A fitted model's guesses (not calculations)

We ran ML-r²SCAN on YTiIr [P4/nmm] and found that its interband ε$_{2}$ at 0.5 eV is 36.5.
We ran ML-r²SCAN on SrCu$_{3}$Si [Imma] and found that its interband ε$_{2}$ at 0.5 eV is 42.7.
When Sc$_{2}$MgRh$_{4}$Ga [R$\bar{3}$m] is calculated with ML-r²SCAN, the interband ε$_{2}$ at 0.5 eV is 50.
When Hf$_{2}$Fe$_{3}$Al [P6$_{3}$/mmc] is calculated with ML-r²SCAN, the interband ε$_{2}$ at 0.5 eV is 58.